Surrogate-model predictions

When a single Hf vacancy paired with the Hf monovacancy at nearest-neighbour distance in polar orthorhombic HfO2 is calculated with surrogate HSE06 (remark: shallow levels aren't counted), the ε(-2/-4) measured down from the conduction band edge is 3.95 eV.